| compound | space group | theory | result |
|---|---|---|---|
| Y3Mg3Al | C2/m | ML-r²SCAN | ε2^inter(0.75 eV) 50.0 |
| Ru4Ni6Si19 | I23 | ML-r²SCAN | Young modulus 207 GPa |
| BiCr2GaS6 | P21/m | ML-r2SCAN+rVV10 and r2SCAN | electron effective mass including polaronic renormalisation 1.75 m_e |
| TiCuAgCd | F-43m | ML-r²SCAN | imaginary part of the dielectric function at 633 nm 11.3 |